Machine-learning estimates, not calculations

At the estimated DFT-HSE06 level, P on O's site next to Sc on Hf's site in monoclinic HfO2 [P21/c] shows an E_bind (positive if bound) for (P_O-Sc_Hf) (q = 0) from P_O (q = +1) + Sc_Hf (q = -1) of 0.59 eV.